Machine-learning estimates, not calculations

Task: estimate the ML-estimated r2SCAN+rVV10 result for tetragonal Ba₂CaWO₆(110) on rhombohedral double perovskite Ba₂BiSbO₆(01-12).
Answer: W_sep 1.43 J/m2

Task: estimate the ML-estimated r2SCAN+rVV10 result for fcc Cu(111) on cubic PdCu₃(111).
Answer: W_sep 3.76 J/m2

Q: What does ML-estimated r2SCAN+rVV10 give for cubic LaS(100) on hexagonal Tm(10-10)?
A: The W_sep is 1.4 J/m2.

Task: estimate the ML-estimated r2SCAN+rVV10 result for rhombohedral SrZrN₂(10-14) on orthorhombic Ag₂SO₄(111).
Answer: W_sep 1.46 J/m2